Estimates, from a fitted model

# ML-estimated unit-cell parameter a [nm]; ML-estimated polycrystalline bulk modulus [GPa]; ML-estimated highest optical phonon frequency [cm⁻¹]; ML-estimated Debye temperature θ_D [K]
Yb2Si2Pb (P4/mbm) | 0.631, 67, 360, 224
Y6MnS2 (yttrium manganese sulfide) (P-62m) | 0.913, 68, 260, 278
PrCo3(RuO3)4 (Im-3) | 0.759, 217, 670, 487
PrAs2Ni2 (P4/nmm) | 0.4095, 105, 270, 313
intermetallic Er4CdFe (F-43m) | 1.289, 66, 190, 201
NdH6Au3C6N6O3 (P6_3/mcm) | 0.831, 19.0, 3100, 186
intermetallic HfHg2 (I4/mmm) | 0.4183, 100, 140, 184
Ni1.8Mn0.2FeGe (nickel manganese iron germanide) (Fm-3m) | 0.669, 162, 270, 317
Be3Cs2Zn2F12 (beryllium cesium zinc fluoride) (P2_13) | 0.917, 26.7, 860, 277
Sr3Te2S (P-3m1) | 0.4956, 41.9, 200, 233
Zn0.2Co0.8S (P63mc) | 0.4487, 83, 400, 332
intermetallic Ni0.54Au0.46 (Fm-3m) | 0.4045, 177, 230, 246
TlRhF6 (thallium rhodium fluoride) (R-3) | 0.5175, 33.7, 570, 242
Te8Mo4P2 (R-3) | 0.936, 40.1, 420, 182
Re4YAgH8O20 (P-4n2) | 0.973, 30.9, 2200, 248
FeGe5.11N6.89Y4 (Im-3m) | 0.767, 127, 700, 435